Crystal; Symmetry; Method; Remark; Estimated band gap with spin-orbit coupling [eV]
triclinic CaAc2MgP2H4; P-1; ML-HSE; -; 1.59
monoclinic CsRe3Br10; C2/m; ML-HSE; -; 1.58
orthorhombic NaCaLaO4; Pnma; ML-HSE; -; 4.64
orthorhombic Tb3Ag3Ga8; Immm; ML-r²SCAN; 4f levels left out; 0.00
tetragonal Hf2ZnAu3Ga4; P-4m2; ML-r²SCAN; -; 0.00
tetragonal MoMn2SiN; P4/mmm; ML-r²SCAN; -; 0.00
monoclinic CsNaSnSi5As6; P21/m; ML-GW (G0W0 from r2SCAN); -; 2.17
tetragonal NiNbC2; P4/mmm; ML-r²SCAN; -; 0.00